Estimated by a model fitted to DFT

Q: What does estimated HSE06 give for the Be–Ba complex (Beᵢ–Ba_Hf) in baddeleyite-type HfO₂ (remark: shallow levels aren't counted)?
A: The (0/-2) CTL below the CBM is 0.9 eV.

Task: estimate the ML-predicted HSE06 result for the Li–C complex (Liᵢ–C_Si) in zincblende SiGe (alloy with ordered site occupancy).
Answer: complex binding energy ((C_Si–Liᵢ)′ formed from C_Si× + Liᵢ• + 2 e⁻, energy released on pairing) -0.06 eV

Q: What does ML-predicted HSE06 give for the F–Cd complex (F_O–Cd_Al) in corundum (Al₂O₃)?
A: The complex binding energy ((Cd_Al–F_O)•• formed from Cd_Al• + F_O•, energy released on pairing) is -0.06 eV.

Task: estimate the ML-HSE06 result for O on F's site next to Zr on Ca's site in CaF2 [Fm-3m] (remark: shallow levels aren't counted).
Answer: (0/-1) CTL above the VBM 8.37 eV

Task: estimate the surrogate HSE06 result for Ru on Si's site next to interstitial H in diamond cubic Si [Fd-3m] (remark: shallow levels aren't counted).
Answer: (0/-1) CTL below the CBM 0.02 eV

Q: What does ML-predicted HSE06 give for the Na–O complex (Naᵢ–O_N) in wurtzite GaN [P6₃mc, hexagonal] (remark: shallow levels aren't counted)?
A: The (+2/0) CTL above the VBM is 3.04 eV.

Task: estimate the ML-HSE06 result for the O–Na complex (Oᵢ–Na_Hf) in HfZrO₄ [Pc, monoclinic] (alloy with ordered site occupancy).
Answer: complex binding energy (neutral defects, energy released on pairing) 1.69 eV

Q: What does surrogate HSE06 give for Se on P's site next to interstitial Co in zinc-blende InP [F-43m]?
A: The complex binding energy (Fermi level in the middle of the gap, energy released on pairing) is -0.36 eV.